Machine-learning estimates, not calculations

Compound, Theory, Remark, Work of separation [J/m²]
I4/mmm WSi2(101) on Fm-3m Co2FeAl(100), ML-estimated r2SCAN+rVV10, -, 4.44
Fm-3m ZrB12(110) on Fm-3m TbTe(100), ML-estimated r2SCAN+rVV10, -, 1.87
R-3c Ti2O3(11-20) on Immm V3B4(001), ML-estimated r2SCAN+rVV10, -, 3.62
P-3m1 Ni2In3(0001) on Pm-3m YB6(111), ML-estimated r2SCAN+rVV10, -, 1.32
TiGe₂(111) (Fddd)/RuAl(110) (Pm-3m) stack, ML-estimated r2SCAN+rVV10, -, 3.25
SrGa₄(101) (I4/mmm)/HfN(100) (Fm-3m) stack, ML-estimated r2SCAN+rVV10, -, 1.69
TiSe(10-10) (P6₃/mmc)/CuInSe₂(110) (I-42d) stack, ML-estimated r2SCAN+rVV10, this method failed a lab check: work of separation, 0.75
FePt(101) (P4/mmm)/KLaTe₂(0001) (R-3m) stack, ML-estimated r2SCAN+rVV10, this method failed a lab check: work of separation, 0.37
CoPt(100) (P4/mmm)/TmMg(100) (Pm-3m) stack, ML-estimated r2SCAN+rVV10, -, 4.8
Pnnm Pd2B(101) on Fd-3m ZrW2(100), ML-estimated r2SCAN+rVV10, -, 4.58
TbZn(110) (Pm-3m)/TaAs₂(20-1) (C2/m) stack, ML-estimated r2SCAN+rVV10, -, 2.61
CoGe(001) (C2/m)/YSi₂(103) (I4₁/amd) stack, ML-estimated r2SCAN+rVV10, -, 3.18
HfO₂(100) (P4₂/nmc)/SrCu₂O₂(100) (I4₁/amd) stack, ML-estimated r2SCAN+rVV10, -, 1.26
C2 Ni5Ge3(100) on F-43m BP(110), ML-estimated r2SCAN+rVV10, this method failed a lab check: work of separation, 2.52
Ag₃Sn(001) (Pmmn)/MnO₂(110) (P4₂/mnm) stack, ML-estimated r2SCAN+rVV10, this method failed a lab check: work of separation, 1.37
ScGe(010) (Cmcm)/CoGa₃(100) (P4₂/mnm) stack, ML-estimated r2SCAN+rVV10, -, 2
Cmcm Pd3S(001) on Fd-3m NdPt2(100), ML-estimated r2SCAN+rVV10, -, 3.09
PtCoO₂(0001) (R-3m)/V₃Si(100) (Pm-3n) stack, ML-estimated r2SCAN+rVV10, -, 6.54
P21212 As2SO6(001) on P63/mmc BaNiO3(10-10), ML-estimated r2SCAN+rVV10, -, 0.52
P4/mmm TiAl(001) on P63/mmc Ti2InN(10-10), ML-estimated r2SCAN+rVV10, -, 2.65
YPt₃(110) (Pm-3m)/NbSb₂(001) (C2/m) stack, ML-estimated r2SCAN+rVV10, -, 3.81
Rb₂SnCl₆(110) (Fm-3m)/Cu₂ZnSiTe₄(110) (I-42m) stack, ML-estimated r2SCAN+rVV10, -, 0.3
NbRu(101) (P4/mmm)/ScPdSb(100) (F-43m) stack, ML-estimated r2SCAN+rVV10, this method failed a lab check: work of separation, 2.52
TiC(100) (Fm-3m)/Ta(100) (Im-3m) stack, ML-estimated r2SCAN+rVV10, -, 3.95
Pd(001) on PbF₂(110) (fluorite structure), ML-estimated r2SCAN+rVV10, this method failed a lab check: a work of adhesion's change between two substrates, 0.78
TbMg(111) (Pm-3m)/Ti₆O(10-10) (P-31c) stack, ML-estimated r2SCAN+rVV10, -, 2.96
MoO₃(100) (Pnma)/CdF₂(111) (Fm-3m) stack, ML-estimated r2SCAN+rVV10, -, 0.18
P-3m1 CaCd2P2(10-11) on Pmn21 Cu2MgSiSe4(010), ML-estimated r2SCAN+rVV10, -, 0.49
HfRu(100) (Pm-3m)/LaScO₃(001) (Pnma) stack, ML-estimated r2SCAN+rVV10, this method failed a lab check: work of separation, 2.59
Ti(0001) on SiC(10−10) (4H structure), ML-estimated r2SCAN+rVV10, this method failed its lab check, 4.33
ZnGa₂O₄(110) (Fd-3m)/SnF₃(110) (Fm-3m) stack, ML-estimated r2SCAN+rVV10, -, 1.29
LaZn(100) (Pm-3m)/ZrO₂(110) (Pca2₁) stack, ML-estimated r2SCAN+rVV10, this method failed a lab check: work of separation, 2.05